ML estimates:

We ran ML-r2SCAN+SOC on RbAgCr2O7 (space group Pnma, No. 62) and found that its conduction spin splitting coefficient α is 0.0000 eV Å.
We ran ML-r2SCAN meta-GGA on CdTi4Co5 (space group P4/mmm, No. 123) and found that its reflectance (633 nm) is 50.4 %.
When La5MgCa6 (space group Immm, No. 71) is calculated with ML-r2SCAN meta-GGA, the interband ε2 (0.5 eV) is 73.
When CuNO3 (space group P63mc, No. 186) is calculated with ML-r2SCAN meta-GGA, the volume is 11.3 Å³/atom.
We ran ML-r2SCAN meta-GGA on Mn2Pt4MgAs (space group R-3m, No. 166) (remark: probably metallic, and in good metals electrons carry most of the heat) and found that its minimum lattice thermal conductivity is 0.610 W/(m K).
We ran ML-r2SCAN meta-GGA on K2MoO3(SO3) (space group Pnma, No. 62) (absolute temperature 300 K) and found that its lattice thermal conductivity is 0.84 W/(m K).
When Rb4ZnU3O12 (space group Im-3m, No. 229) is calculated with ML-r2SCAN shifted to the HSE06 gap, the refractive index at 589 nm is 2.11.
We ran ML-r2SCAN meta-GGA on Ba3Mg2In7 (space group I4/mmm, No. 139) and found that its mean sound speed is 2.17 km/s.